Rough figures, taken from calculations and perturbed at random

crystal & space group & case & functional & remark & result \\
\hline
monoclinic HfO$_2$ & - & lanthanum on the hafnium site adjacent to lutetium on the hafnium site & approximate HSE06 & the host may rearrange around La_Hf–Lu_Hf(0) & binding energy (positive if they attract) (La_Hf(0) + Lu_Hf(0) → La_Hf–Lu_Hf(0)) 1.01 eV \\
alpha-quartz SiO$_2$ & P3$_2$21, no. 154 & phosphorus on the silicon site adjacent to fluorine at an interstitial site & approximate HSE06 & F_i can rearrange into a lower defect & binding energy (positive if they attract) (P_Si(+1) + F_i(0) → P_Si–F_i(+1)) 0.33 eV \\
diamond cubic Si & Fd$\bar{3}$m, no. 227 & carbon at an interstitial site adjacent to nitrogen at an interstitial site & approximate HSE06 & - & binding energy (positive if they attract) (Fermi level at mid-gap) 3.5 eV \\
HfZrO$_4$ & Pc, no. 7 & silicon on the hafnium site adjacent to tungsten on the hafnium site, an ordered alloy & approximate HSE06 & - & binding energy (positive if they attract) (Si_Hf(0) + W_Hf(+2) → Si_Hf–W_Hf(+2)) 0.91 eV \\
cubic Y$_2$O$_3$ & Ia$\bar{3}$, no. 206 & aluminum on the yttrium site adjacent to calcium on the yttrium site & approximate HSE06 & - & binding energy (positive if they attract) (Al_Y(0) + Ca_Y(-1) → Al_Y–Ca_Y(-1)) 0.59 eV \\
h-BN & P6$_3$/mmc, no. 194 & aluminum on the boron site adjacent to aluminum on the boron site & approximate HSE06 & Al_B–Al_B(0) has rearranged away from the named sites & binding energy (positive if they attract) (between neutral defects) 0.26 eV \\
cubic InP & F$\bar{4}$3m, no. 216 & oxygen on the phosphorus site adjacent to tin on the indium site & approximate HSE06 & - & binding energy (positive if they attract) (O_P(0) + Sn_In(+1) + e⁻ → O_P–Sn_In(0)) 0.79 eV \\
monoclinic Ga$_2$O$_3$ & - & indium on the gallium site adjacent to a gallium vacancy & approximate HSE06 & In_Ga–v_Ga can rearrange into a lower defect; v_Ga can rearrange into a lower defect & binding energy (positive if they attract) (In_Ga(0) + v_Ga(-1) → In_Ga–v_Ga(-1)) 0.31 eV \\
antiferrodistortive SrTiO$_3$ & - & niobium on the titanium site adjacent to hydrogen at an interstitial site & approximate HSE06 & sensitive to the host's soft mode; the perfect host can distort, which the reference lacks & binding energy (positive if they attract) (between neutral defects) -0.49 eV \\
cubic diamond (C) & - & germanium at a substitutional site adjacent to phosphorus at a substitutional site & approximate HSE06 & - & binding energy (positive if they attract) (Fermi level at the valence band's top) -2.07 eV \\
α-Al2O3 & R-3c & Ca on Al's site next to F on O's site & approximate HSE06 & - & binding energy (positive if they attract) (Ca_Al(-1) + F_O(+1) → Ca_Al–F_O(0)) 1.28 eV \\
monoclinic ZrO2 & P21/c & F on O's site next to Sr on Zr's site & approximate HSE06 & - & binding energy (positive if they attract) (F_O(+1) + Sr_Zr(-2) → F_O–Sr_Zr(-1)) 0.36 eV \\
diamond-cubic Ge & Fd-3m & Sn on Ge's site next to interstitial O & approximate HSE06 & - & binding energy (positive if they attract) (between neutral defects) -0.36 eV \\
wurtzite GaN & P63mc & Li on Ga's site next to Sn on Ga's site & approximate HSE06 & - & binding energy (positive if they attract) (Fermi level at the conduction band's bottom) 1.23 eV \\
cubic In$_2$O$_3$ & - & hydrogen at an interstitial site adjacent to the oxygen self-interstitial & approximate HSE06 & - & binding energy (positive if they attract) (Fermi level at the conduction band's bottom) 1.06 eV \\
zinc-blende GaAs & F$\bar{4}$3m, no. 216 & carbon on the arsenic site adjacent to a gallium vacancy & approximate HSE06 & C_As–v_Ga(0) can rearrange into a lower defect; the host may rearrange around C_As–v_Ga(0); C_As–v_Ga can rearrange into a lower defect; v_Ga can rearrange into a lower defect & binding energy (positive if they attract) (C_As(-1) + v_Ga(0) + h⁺ → C_As–v_Ga(0)) 0.37 eV \\